{"formula": "AlAs0.375Sb0.625/In0.75Al0.25P heterojunction (substrate: ZnSe0.3125Te0.6875(110))", "xc": "ML-HSE06 with spin–orbit coupling", "predicted band gap of the first layer [eV]": 1.41}
{"formula": "scandium bismuth telluride (Sc5Bi4Te)", "sg": "Immm", "xc": "ML-r2SCAN+rVV10", "ratio of absorption cross-section to particle volume for a small sphere suspended in water at wavelengths of 400 to 700 nm [μm²/μm³]": 11.8}
{"formula": "sodium platinum oxide (Na2PtO2)", "sg": "Immm", "xc": "ML-r²SCAN", "band-gap shift per unit pressure [meV/GPa]": 28}
{"formula": "SrScZn4 intermetallic", "sg": "P6/mmm", "xc": "ML-r²SCAN", "transverse sound velocity [km/s]": 2.61}
{"formula": "IrCo4Al3 intermetallic", "sg": "R-3m", "xc": "ML-r²SCAN", "net magnetic moment μ [μ_B/atom]": 0.001}
{"formula": "cesium tantalum oxide (CsTa2O6)", "sg": "Fd-3m", "xc": "ML-r²SCAN", "cohesive energy with SOC [eV per atom]": 6.44}
{"formula": "Ca2DyTaO6", "sg": "P21/c", "case": "W on Ta's site", "xc": "ML-HSE", "remark": "further charges may be stable; 4f levels left out", "trap depth Ec − Et (0/+) [eV]": 1.65}
{"formula": "niobium oxide (Nb2O)", "sg": "P4/nmm", "xc": "ML-r2SCAN+rVV10", "imaginary part of the dielectric constant due to interband transitions at 3 eV": 15.2}
{"formula": "Y(HSO4)3", "sg": "P63", "xc": "ML-r2SCAN shifted to the HSE06 gap", "photon energy at which the direct absorption coefficient reaches 10 μm⁻¹ [eV]": 8.53}
{"formula": "yttrium gallium telluride (YGaTe)", "sg": "I422", "xc": "ML-r²SCAN", "C11 [GPa]": 94}
{"formula": "MgPd (110) on a tantalum(V) nitride (001) substrate", "xc": "ML-r2SCAN+rVV10 with HSE06 band edges", "remark": "this method failed a lab check", "Schottky barrier to the valence band [eV]": 1.95}
{"formula": "gadolinium vanadium indium oxide (Gd2V6In3O17)", "sg": "Pnma", "xc": "ML-r²SCAN", "cohesive energy with SOC [eV per atom]": 5.86}